Machine-learning estimates, not calculations

Within surrogate HSE06, B on Si's site next to Be on Si's site in 3C-SiC (F-43m) is found to have a binding energy (positive if they attract) (B_Si(-1) + Be_Si(-2) → B_Si–Be_Si(-3)) of -1.04 eV.